Estimated by a model fitted to DFT

{"compound": "rhombohedral GaBO₃(101̄1) covered by rhombohedral Ni₃C(011̄2)", "method": "surrogate r²SCAN+rVV10", "remark": "this method failed a lab check: work of separation", "work of separation [J/m²]": 1.58}
{"compound": "Fm-3m Al(110) on I-42d MgGeAs2(100)", "method": "surrogate r²SCAN+rVV10", "remark": "this method failed a lab check: work of separation", "work of separation [J/m²]": 1.22}
{"compound": "CoAl(110) bonded to rock salt-type NbC(110)", "method": "surrogate r²SCAN+rVV10", "remark": "this method has passed no lab check, and failed one on pairs that react", "work of separation [J/m²]": 3.84}
{"compound": "Cc Ga2Se3(010) on F-43m CuBr(110)", "method": "surrogate r²SCAN+rVV10", "work of separation [J/m²]": 0.79}